- Cd3TiB8 [No. 191]: ML-r2SCAN, quasi-harmonic to first order mean linear thermal expansion coefficient at 300 K from r2SCAN 10.4 ppm/K
- AlCr4In3Ga8S24 [No. 146], at 300 K: ML-r²SCAN κ_lat without phonon-isotope scattering 4.3 W/(m·K)